Estimates from a network trained on simulations for materials that may not exist

crystal; symmetry; theory; first (lowest) plasmon energy [eV]
Zr3Pt2MgZn3; P-62m; ML-r2SCAN; 14.2